README: all listed values are machine-learned estimates of what the stated method would give and should not be cited as calculations or measurements. Some random noise has been added.

The value we adopt for the ML-r²SCAN energy of segregation (dopant at the optimal interface site minus dopant in the semiconductor) of a single tantalum interstitial at the interface that Si (100) forms with Er (remark: an idealized interface) is -2.1 eV.
For Co_i-Zn_i in rutile GeO2 (No. 136), the ML-HSE06 pair binding energy (neutral pair from neutral constituents, energy cost of separating the pair) is -0.1 eV.
The relaxed work of adhesion that ML-r2SCAN+rVV10 assigns to the AgMg (110)/In₂O₃ (110) (bixbyite type) junction incorporating a sheet density of 7.6e14 oxygen atoms per cm² (remark: this method failed a lab check: a work of adhesion's change between two substrates) is 1.3 J/m².
Within ML-r²SCAN, the interface segregation energy (lowest-energy interface site minus semiconductor bulk site) for ZrC (rock salt) on Si (111) with selenium on a host lattice site at the interface (remark: an idealized interface) comes to -2.9 eV.
The predicted attachment energy (one extra neutral interstitial joining a neutral cluster, positive if bound) for the ruthenium interstitial attached to a vacancy with two S on neighbouring lattice sites in diamond-cubic Ge (No. 227), using ML-HSE06, is 2.8 eV.
This section concerns Ni (001) bonded to rock salt-structured TiN (001) with 2.5 atoms of nitrogen per square nanometre in between (remark: this method has passed no lab check, and failed one on pairs that react), whose relaxed separation work (lower of the values for leaving the impurity on the film or on the substrate) in ML-r2SCAN+rVV10 is about 2.18 J/m².
Property: association energy (positive if bound) for neutral pair from neutral constituents; system: the tantalum–tantalum complex (Ta_Ga–Ta_i) in CuAu-I ordered In0.5Ga0.5As (P-4m2, #115, atomically ordered alloy); ML-HSE06 value: 1.2 eV.
We report the ML-HSE06 E_bind for neutral pair from neutral constituents (positive = bound) for the F_{i}–Ni_{i} pair in anatase TiO2 as 2.7 eV.
The work of separation (relaxed separated slabs minus the joined interface, per unit area, with the impurity on its preferred side) that ML-r2SCAN+rVV10 assigns to rhombohedral MoB2-structured MoB₂ (011̄2) coated with Ir (111), with 4.6 hydrogen atoms per square nanometre at the boundary (remark: this method has passed no lab check, and failed one on pairs that react) is 3.11 J/m².
In the ML-HSE06 description of the hydrogen–aluminum complex (H_O–Al_i) in anatase TiO2 (I4_1/amd), the binding energy (positive if they attract) (between neutral defects) is about 1.19 eV.
Evaluating the interfacial dopant segregation energy for the Ge_Si substitutional defect at the junction of LaB₆ (relaxed from COD 2104747) and Si (111) (remark: an idealized interface) with ML-r²SCAN gives about -0.2 eV.
The predicted binding energy (positive if they attract) (between neutral defects) for a nearest-neighbor Ca_{Y}–Cu_{i} pair in cubic Y2O3 (Ia-3, No. 206), using ML-HSE06, is 4.8 eV.
The ML-HSE06 prediction for the pair binding energy (neutral defects, positive means attraction) of a complex of a Ba-for-B substitution and a Nb interstitial defect in zincblende BAs is about 2.5 eV.
Next is the Co–S complex (Co<sub>Si</sub>–S<sub>i</sub>) in 4H-SiC, where ML-HSE06 puts the pairing energy for neutral defects (positive if bound) at 4.10 eV.
Using ML-r²SCAN, we find that the solute segregation energy (energy with the dopant at its preferred interface site less that with it in the semiconductor) for the boron-on-Si substitution at an interface site in the Cu₃Se₂/Si (100) stack (remark: an idealized interface) is -0.24 eV.
